Estimates, from a fitted model

For each compound: ML-estimated thermal conductivity λ [W/(m K)]; ML-estimated volume per atom [Å³]; ML-estimated bulk modulus [GPa]
BiPtAsO₆ = 4.06 12.40 155
Sr₂Pr₂Hf₄O₁₃ = 2.10 13.79 166
InSnTe₃ = 0.56 32.9 29.2
Zn4SnP4 = 2.69 19.66 71
Eu₂S₇Ta₂ = 1.22 22.3 61
Cs₇Zr₂Fe₉Se₆S₁₅ = 1.29 27.1 25.0
Sm7Te = 4.45 32.5 41.4
hexagonal PrHSe (P6₃/mmc, No. 194) = 3.09 18.85 79
Ti₀.₂₁MnNi₀.₇₉Sb = 8.7 17.88 85
LaNS2Zr = 2.37 19.66 97
BaNa₀.₃Ag₁.₇S₂ = 0.52 23.6 48.1
rhombohedral Ca₁.₀₀₈Mg₀.₉₂₅Ni₀.₀₅₉Fe₀.₀₀₅Mn₀.₀₀₃C₂O₆ (R-3, No. 148) = 5.6 10.57 100
Ru0.96Ir0.04O2 = 30.0 10.41 279
RbPt2Cl5 = 1.23 26.0 17.9
RbFe₂O₃ = 4.21 14.91 69
pyrochlore Y₂Zr₂O₇ = 2.18 13.09 167
Sr₉Sc₂Al₃Sb₁₁ = 0.95 31.4 39.3
BaCa2Sb2 = 2.88 38.0 30.4
Cs₃Bi₂I₆F₃ = 0.258 37.9 14.9
CuBiSBr₂ = 0.73 24.7 34.3
Ca₀.₈Er₀.₀₂₄F₂.₂ = 2.37 13.16 63
AsCuSeO = 1.34 15.86 73
CsTaSe₃ = 0.57 30.5 22.0
tetragonal Dy₀.₂₅Ho₁.₇₅CdGe₂ (P4/mbm, No. 127) = 12.6 22.0 83